Surrogate-model predictions

ML-estimated r2SCAN+rVV10 run on CsO(011) covered by AlP(110) finished: separation work = 0.32 J/m²
ML-estimated r2SCAN+rVV10 run on BaF₂(110) covered by SrMg₂As₂(0001) finished: separation work = 0.69 J/m²